Machine-learning estimates, not calculations

## film of Ir₂Si(010) [Pnma] on K(100) [Im-3m]
estimated r2SCAN+rVV10 results
work of separation: 1.52 J/m^2